Neural-network predictions for real and hypothetical materials (not first-principles results):

When the (110) facet of ordered Ba₀.₂₅Sr₀.₅Ca₀.₂₅S (P2/m) (from the bulk band edges) is calculated with ML-r²SCAN+rVV10, the ionization potential is 4.65 eV. We ran ML-HSE06 on the (010) surface of InAl2As3 (Cc) (from the bulk band edges) and found that its ionization potential is 5.62 eV. When the (100) facet of AgGaS₄Si (I4̄) (from the bulk band edges) is calculated with ML-HSE06, the ionization potential is 7.59 eV. When the (101) facet of CoK₅O₂Te (P4/mmm) (from the bulk band edges) is calculated with ML-HSE06, the ionization potential is 2.59 eV. When the (100) facet of CdF₄K₂ (Cmce) (from the bulk band edges) is calculated with ML-HSE06, the ionization potential is 7.23 eV. We ran ML-HSE06 on the (011̄2) facet of Bi₂S₂Se (R3̄m) (from the bulk band edges) and found that its ionization potential is 5.78 eV. When the (102) facet of MgNb₂O₄ (Pbcn) (from the bulk band edges) is calculated with ML-HSE06, the ionization potential is 4.19 eV. We ran ML-r²SCAN+U on the (310) facet of Mg₄O₅Ti (I4/m) (from the bulk band edges) and found that its ionization potential is 2.19 eV. We ran ML-r²SCAN+rVV10 on the (011̄2) facet of Br₆CdK₄ (R3̄c) (from the bulk band edges) and found that its ionization potential is 5.78 eV. When the (101̄1) facet of F₄NaTm (P3) (from the bulk band edges) is calculated with ML-HSE06 (remark: 4f levels left out), the ionization potential is 10.46 eV. When the (101̄4) facet of TbTe₂Tl (R3̄m) (from the bulk band edges) is calculated with ML-r²SCAN+rVV10 (remark: 4f levels left out), the ionization potential is 3.99 eV. We ran ML-HSE06 on the (100) facet of Al₄Ba₃Te₉ (P1̄) (from the bulk band edges) and found that its ionization potential is 5.21 eV. We ran ML-r²SCAN on the (201) facet of lead bromide hydroxide (Pb(OH)Br) (Pnma) (from the bulk band edges) and found that its ionization potential is 6.43 eV. We ran ML-r²SCAN on the (011̄) facet of AgVBa₂O₈·2H₂O (P1̄) (from the bulk band edges) and found that its ionization potential is 5.79 eV. We ran ML-r²SCAN on the (2̄23) facet of C₁₀H₂₁NO₇Zn (P1̄) (from the bulk band edges) and found that its ionization potential is 6.19 eV. We ran ML-r²SCAN+U on the (110) facet of MnO₆Sr₂Ti (Fm3̄m) (from the bulk band edges) and found that its ionization potential is 6.64 eV. When the (110) surface of Ca4Ta2Si2O13 (C222) (from the bulk band edges) is calculated with ML-HSE06, the ionization potential is 7.20 eV. When the (001) facet of dipotassium tetrachlorozincate (K₂ZnCl₄) (Pnma) (from the bulk band edges) is calculated with ML-HSE06, the ionization potential is 7.46 eV. When the (12̄3) facet of B₄CuLi₆O₁₀ (P1̄) (from the bulk band edges) is calculated with ML-r²SCAN, the ionization potential is 5.27 eV. We ran ML-r²SCAN on the (0001) facet of CeO₁₂Rb₂W₃ (R3̄m) (from the bulk band edges) and found that its ionization potential is 5.61 eV. We ran ML-r²SCAN on the (213̄1) facet of barium hexafluorohafnate (BaHfF₆) (R3̄) (from the bulk band edges) and found that its ionization potential is 9.82 eV. When the (527̄0) facet of BaCa₂O₈P₂ (R3̄) (from the bulk band edges) is calculated with ML-r²SCAN+U, the ionization potential is 6.91 eV. We ran ML-r²SCAN on the (010) facet of F₂Hg₅O₄ (Ibam) (from the bulk band edges) and found that its ionization potential is 6.29 eV. When the (100) facet of Ba₂Mn₂O₅ (Pbam) (from the bulk band edges) is calculated with ML-HSE06, the ionization potential is 4.56 eV. We ran ML-HSE06 on the (102̄) facet of Ni₃O₉W₂ (C2/c) (from the bulk band edges) and found that its ionization potential is 8.10 eV. We ran ML-HSE06 on the (211) facet of Au₃BrRb₄ (Im3̄m) (from the bulk band edges) and found that its ionization potential is 3.38 eV. When the (100) facet of BaNb₂O₈Sn (C2/m) (from the bulk band edges) is calculated with ML-r²SCAN, the ionization potential is 8.68 eV. When the (102̄) facet of Ca₂F₇Rh (P2₁/c) (from the bulk band edges) is calculated with ML-r²SCAN, the ionization potential is 6.89 eV. When the (001) facet of CrH₁₆C₈O₂Cl₂ (P1̄) (from the bulk band edges) is calculated with ML-r²SCAN+rVV10, the ionization potential is 3.15 eV. We ran ML-r²SCAN on the (130) facet of BaBi₂Nb₂O₉ (Cmcm) (from the bulk band edges) and found that its ionization potential is 6.14 eV. We ran ML-HSE06 on the (101) surface of Na2CeAg2S4 (C2/m) (from the bulk band edges) and found that its ionization potential is 5.34 eV. We ran ML-HSE06 on the (001) facet of HfO₈P₂Sr (C2/c) (from the bulk band edges) and found that its ionization potential is 8.71 eV.